Surrogate-model predictions

{"formula": "Be(0001) on MgF2(110) (rutile structure)", "xc": "ML-r2SCAN+rVV10", "remark": "this method failed a lab check: a work of adhesion's change between two substrates", "separation work [J/m^2]": 0.5}
{"formula": "AgTcO₄ (101) on BiCuS₂ (001)", "xc": "ML-r2SCAN+rVV10", "ideal work of separation (W_sep) [J/m^2]": 0.6}
{"formula": "Zr₂Si (101) on GaP (100)", "xc": "ML-r2SCAN+rVV10", "remark": "this method failed a lab check: work of separation", "ideal work of separation (W_sep) [J/m^2]": 3.1}
{"formula": "GaGeTe (0001) on AgScSe₂ (0001)", "xc": "ML-r2SCAN+rVV10", "ideal work of separation (W_sep) [J/m^2]": 0.6}
{"formula": "Pmn21 Cu2HgSiS4(010) on P-3m1 MgI2(01-11)", "xc": "ML-r2SCAN+rVV10", "ideal work of separation (W_sep) [J/m^2]": 0.3}
{"formula": "Sb₂Te (0001) on BeSe (111)A", "xc": "ML-r2SCAN+rVV10", "remark": "this method failed a lab check: work of separation", "ideal work of separation (W_sep) [J/m^2]": 0.3}
{"formula": "Pd₄Se (100) on CaCN₂ (011̄2)", "xc": "ML-r2SCAN+rVV10", "remark": "this method failed a lab check: work of separation", "ideal work of separation (W_sep) [J/m^2]": 1.1}
{"formula": "Fm-3m Au(110) on Pm-3m SrHg(110)", "xc": "ML-r2SCAN+rVV10", "ideal work of separation (W_sep) [J/m^2]": 2.5}
{"formula": "WC (112̄0) on hexagonal GaN (112̄0)", "xc": "ML-r2SCAN+rVV10", "remark": "this method failed a lab check: work of separation", "ideal work of separation (W_sep) [J/m^2]": 3}
{"formula": "Pm-3n Nb3Te(110) on P63/mmc LaSeF(0001)", "xc": "ML-r2SCAN+rVV10", "remark": "this method failed a lab check: work of separation", "ideal work of separation (W_sep) [J/m^2]": 1.3}
{"formula": "Im-3m Cs(110) on I-42d CuAlS2(110)", "xc": "ML-r2SCAN+rVV10", "remark": "this method failed a lab check: work of separation", "ideal work of separation (W_sep) [J/m^2]": 0.8}
{"formula": "CeO₂ (110) on NdGaO₃ (001)", "xc": "ML-r2SCAN+rVV10", "ideal work of separation (W_sep) [J/m^2]": 1.8}
{"formula": "InGaO₃ (0001) on rhombohedral InSe (0001)", "xc": "ML-r2SCAN+rVV10", "ideal work of separation (W_sep) [J/m^2]": 0.3}
{"formula": "Cu (100) on AuSn (101̄1)", "xc": "ML-r2SCAN+rVV10", "ideal work of separation (W_sep) [J/m^2]": 2.3}
{"formula": "Cmcm HfSi2(010) on R-3m Bi(01-12)", "xc": "ML-r2SCAN+rVV10", "ideal work of separation (W_sep) [J/m^2]": 1.8}
{"formula": "Cd (0001)/Li₂SiO₃ (100)", "xc": "ML-r2SCAN+rVV10", "remark": "this method failed a lab check: a work of adhesion's change between two substrates", "separation work [J/m^2]": 0.3}